Estimated by a model fitted to DFT

Calculations on vacancy-assisted diffusion of substitutional Ti on C sites in 3C-silicon carbide (q = +1) with ML-r²SCAN yield a migration barrier of 5.96 eV.
With ML-r²SCAN, we obtain for Ru hopping between interstitial positions in ordered zinc-blende GeSi (q = +2) a migration barrier of 1.28 eV.
With estimated HSE06, we obtain for a Fe–C defect pair (FeGa–CO) in β-gallia (remark: shallow levels aren't counted) a transition level above valence band (0/-1) of 3.59 eV.
Calculations on Ni hopping between interstitial positions in wurtzite gallium(III) nitride (q = +1) with ML-predicted r²SCAN yield a migration barrier of 0.88 eV.
With ML-predicted HSE06, we obtain for Re on Si's site next to interstitial H in β-Si3N4 (P63/m) a binding energy (positive if they attract) (Fermi level at mid-gap) of 1.16 eV.
With ML-predicted HSE06, we obtain for a Fe–As defect pair (Fe_i–As_Si) in diamond cubic silicon (remark: shallow levels aren't counted) a transition level above valence band (+1/0) of 1.05 eV.
With ML-HSE06, we obtain for a P–Cl defect pair (PAl–ClO) in alpha-aluminium oxide (remark: shallow levels aren't counted) a transition level below conduction band (-3/-5) of 0.19 eV.
With surrogate HSE06, we obtain for a H–Al defect pair (H_i–Al_Si) in quartz (silicon dioxide) (P3_221, No. 154) a binding energy (positive if they attract) (Al_Si(-1) + H_i(-1) → Al_Si–H_i(-2)) of -0.9 eV.
Calculations on interstitial K next to interstitial Mn in monoclinic ZrO2 (P21/c) with ML-predicted HSE06 yield a binding energy (positive if they attract) (K_i(+1) + Mn_i(+4) → K_i–Mn_i(+5)) of -0.49 eV.
With ML-predicted HSE06, we obtain for P hopping between interstitial positions in diamond-cubic germanium (q = +3) a migration barrier of 1.24 eV.
Calculations on B on Hf's site next to interstitial Co in monoclinic HfO2 (P21/c) with surrogate HSE06 yield a binding energy (positive if they attract) (B_Hf(-1) + Co_i(+3) → B_Hf–Co_i(+2)) of 2.56 eV.
With ML-predicted HSE06, we obtain for C hopping between interstitial positions in bixbyite indium sesquioxide (q = -2) a migration barrier of 1.91 eV.
Calculations on a Sr–Sb defect pair (SrHf–SbZr) in HfZrO4 (HZO) (Pc, No. 7) (long-range-ordered alloy) with surrogate HSE06 yield a binding energy (positive if they attract) (Sb_Zr(+1) + Sr_Hf(-2) → Sb_Zr–Sr_Hf(-1)) of 0.52 eV.
With ML-HSE06, we obtain for a vacancy of Zn next to interstitial F in ZnTe (F-43m) (remark: shallow levels aren't counted) a transition level above valence band (-2/-3) of 1.25 eV.
With estimated HSE06, we obtain for Zn on Ge's site next to interstitial F in alpha-quartz GeO2 (P3121) a binding energy (positive if they attract) (Zn_Ge(0) + F_i(0) → Zn_Ge–F_i(0)) of 1.01 eV.